Approximate values from a learned model for materials that may not exist.

ML-r²SCAN+rVV10 run on KNpSi3CCl14 (P21/c) finished: distance to the next valence band of its spin = 0.000 eV